Estimates, from a fitted model

# ML-estimated electrical resistivity [μΩ·cm]; ML-estimated linear thermal expansion coefficient [10⁻⁶/K]; ML-estimated bulk modulus [GPa]; ML-estimated mean atomic volume [Å³]
B3Rh4 | 58 10 252 10.83
Yb(Sb₃Ru)₄ | 330 10 100 23.1
Yb₄P₆Fe₇ | 110 13 116 14.23
Ir₅Ge₂ | 210 8 285 14.29
In0.04Zn0.96 | 12 26 73 15.50
NaGaGe | 340 26 35.9 22.2
SrCuPb | 42 20 43.0 26.8
Ce4IrSi | 200 12 51 27.1
ZrV (space group Pm3̄m, no. 221) | 68 7.3 109 18.50
VSiAu | 150 12 150 14.94
Fe₂NiS₄ | 642 16 79 15.65
Ti3GdC2 | 72 7.7 134 14.90
HfZrTiNbC₄ | 50 7.9 238 11.81
Tb₂.₀₇Ca₂.₉₃Ge₄ | 90 14 61 24.5
ZrFe (space group Fm3̄m, no. 225) | 22 7.7 139 16.29
KSbO3-type Bi₃Ir₃O₁₁ | 140 7.5 188 12.27
V₃Ru₃C | 100 7.7 277 12.25
K0.8075Cs0.1425Ni1.86Se2 | 240 28 36.0 21.4
PrGe12Ir4 | 200 10 135 17.89
Sr₃MgTi₆Si₆B₄ | 90 10 98 16.83
CeCo₂Al₂S | 80 11 111 16.32
PdC | 43 11 170 11.51
Ba0.01Eu0.99Cu2As2 | 110 18 63 18.74
Tl(PdGe)₂ | 37 16 96 18.48
ZrSi3Rh3 (space group Cmcm) | 68 9 202 14.46
Pd0.2Au0.8B | 30 11 171 12.03
HoRh₃P | 62 10 181 15.35
HfTaSi | 51 7.1 173 17.24
FeSb | 260 15 84 17.70
Sr₂Si₃Fe | 180 13 62 22.4
Nd₀.₂Ce₂.₈InO₀.₈₇ | 73 13 66 25.8
La₂Fe₃Co₆Ge₃Mo₃ | 150 11 142 14.97